Every entry in this file is a machine-learned estimate of what the listed functional would return, not a calculated or measured result. Some random noise has been added.

For the defect-pair binding energy for the 1NN complex of an interstitial Ta atom with the Co_Ga substitutional defect in GaAs (F-43m) (remark: all defects neutral), the ML-HSE06 value is about 2.2 eV.
Applied to the nearest-neighbour pair of the Pt_i defect and Zn on the Ge sublattice in SiGe, ML-HSE06 gives the binding energy (neutral pair relative to its separate neutral parts, positive if bound) as 1.5 eV.
The ML-HSE06 trapping energy (energy released when the neutral cluster binds one more neutral interstitial) for the Cu_i defect bound to the dopant-decorated vacancy S2V in silicon is 2.8 eV.
For the segregation energy per atom (most stable interface position minus a position inside the semiconductor) of substitutional Te on the Si site at the Au (fcc)/SiGe(001) interface (remark: an idealized interface), ML-r2SCAN yields about -1.93 eV.
As for an interface holding Cl at 8.0 atoms per nm² between Ru(0001) and YF3(001) (β-YF3 structure) (remark: not checked against measurements), the work of separation (relaxed, with the impurity staying on whichever surface gives the lower energy) with ML-r2SCAN comes out at 0.3 J/m2.
When ζ-Fe2N-type Mo2C(111) coated with Nb(110), with Mg at an areal density of 4.1 nm^-2 at the boundary (remark: this method has passed no lab check, and failed one on pairs that react) is treated with ML-r2SCAN+rVV10, the relaxed separation energy per unit area is 3.5 J/m2.
Checked the ML-HSE06 neutral binding energy (referenced to the two isolated neutral defects, positive if pairing is favoured) for the first-neighbour pair formed by the Sc interstitial and interstitial Nb in zinc-blende ZnTe and got 0.91 eV.
ML-HSE06 | the Mn interstitial as a nearest neighbour of a single Ru interstitial in SiGe (F-43m) | binding energy (drop in energy from two distant neutral defects to one neutral pair) | 1.3 eV
Modelling interstitial B at the boundary between Si(001) and a film of amorphous Si0.7Ge0.3O2 (remark: an idealized interface; a learned potential made the glass) with ML-r2SCAN, one finds that the segregation energy per atom (most stable interface position minus a position inside the semiconductor) is -3.4 eV.
